# Estimates from a network trained on simulations for real and hypothetical materials

Within ML-r²SCAN+rVV10, a two-layer Nb$_2$Te slab (remark: this method failed a lab check) is found to have a work of adhesion of 0.520 J/m2.

Within ML-r²SCAN with hybrid band edges, the SiGe$_3$–AlHoO$_3$ interface (remark: a learned potential made the glass; this method failed a lab check; 4f levels left out) is found to have a conduction band offset (barrier for electrons) of 2.53 eV.

Within ML-r²SCAN+rVV10 with HSE06 band edges, the Pb (001)–Y$_2$Si$_2$O$_7$ (111) (thortveitite structure) interface is found to have an E$_c$ − E$_F$ at the interface of 2.56 eV.

Within ML-r²SCAN+rVV10, monolayer antimonene on Sn(100) is found to have an ideal work of separation (unrelaxed) of 0.44 J/m2.